| Formula | Symmetry | System | Method | Remark | Acceptor level (0/-) above E$_{v}$ [eV] |
|---|---|---|---|---|---|
| Ti$_{2}$SiO$_{6}$ | #15 | $\mathrm{Ge_{O}}$ center | ML-r²SCAN with HSE06 band edges | further charges may be stable | 3.6 |
| WCaSO$_{5}$F$_{2}$ | #14 | $\mathrm{O_{F}}$ center | ML-DD-RSH-CAM | further charges may be stable | 3.0 |
| ordered AlSb$_{0.5}$As$_{0.5}$ | #115 | $\mathrm{Ge_{As}}$ center | ML-r²SCAN+rVV10 with HSE06 band edges | further charges may be stable | 0.1 |
| Y4Hf3O12 | P-1 | Mn on Hf's site | ML-DD-RSH-CAM | further charges may be stable | 2.7 |
| keutschite (Cu$_{2}$AgAsS$_{4}$) | - | $\mathrm{N_{S}}$ center | ML-r²SCAN with HSE06 band edges | further charges may be stable | 0.2 |
| AuCoO$_{2}$ | #166 | $\mathrm{Ni_{Co}}$ center | ML-r²SCAN with HSE06 band edges | further charges may be stable | 0.7 |
| Ga$_{2}$TeSe$_{2}$ | #109 | $\mathrm{B_{Te}}$ center | ML-HSE | further charges may be stable | 1.1 |
| GaS | R3m | S vacancy | ML-r²SCAN+rVV10 with HSE06 band edges | further charges may be stable | 1.6 |
| Cu2ZnSiSe4 | P-421m | Cu vacancy | ML-r²SCAN+rVV10 with HSE06 band edges | further charges may be stable | 0.1 |
| iridium trifluoride | #167 | $\mathrm{H_{i}}$ center | ML-HSE | further charges may be stable | 2.2 |
| gallium oxide | #12 | $\mathrm{Mg_{Ga}}$ center | ML-r²SCAN with HSE06 band edges | further charges may be stable | 1.2 |
| Tl$_{2}$ZnTeSe$_{3}$ | #1 | $\mathrm{Li_{Zn}}$ center | ML-HSE | further charges may be stable | 0.0 |
| silver thioantimonite | #161 | $\mathrm{V_{Sb}}$ center | ML-HSE | further charges may be stable | 0.3 |
| iron ditelluride | #58 | $\mathrm{As_{Te}}$ center | ML-HSE | further charges may be stable | 0.1 |
| Mg$_{4}$P$_{6}$N$_{12}$Te | #160 | $\mathrm{N_{i}}$ center | ML-r²SCAN with HSE06 band edges | further charges may be stable | 2.6 |
| CaSi2Ge2O9 | C2 | Gd on Ca's site | ML-HSE | further charges may be stable; 4f levels left out | 5.2 |
| Ga$_{6}$Sr$_{2}$O$_{11}$ | #58 | $\mathrm{N_{O}}$ center | ML-r²SCAN with HSE06 band edges | further charges may be stable | 2.0 |
| CdBeTe2 | I-42d | Li on Cd's site | ML-DD-RSH-CAM | further charges may be stable | 0.1 |
| BaZnBO$_{3}$F | #174 | $\mathrm{K_{Ba}}$ center | ML-r²SCAN with HSE06 band edges | further charges may be stable | 1.2 |
| PdLa$_{2}$BaO$_{5}$ | #127 | $\mathrm{Mg_{La}}$ center | ML-HSE | further charges may be stable | 0.4 |
| Nb$_{2}$PS$_{10}$ | #18 | $\mathrm{N_{S}}$ center | ML-HSE | further charges may be stable | 0.9 |
| BiSbTe$_{3}$ | #10 | $\mathrm{Sn_{Bi}}$ center | ML-r²SCAN+rVV10 with HSE06 band edges | further charges may be stable | 0.0 |
| In$_{4}$Zn$_{4}$MgO$_{11}$ | #4 | $\mathrm{Li_{Zn}}$ center | ML-DD-RSH-CAM | further charges may be stable | 1.7 |
| Y$_{2}$Ba$_{3}$O$_{6}$ | #139 | $\mathrm{N_{O}}$ center | ML-HSE | further charges may be stable | 1.9 |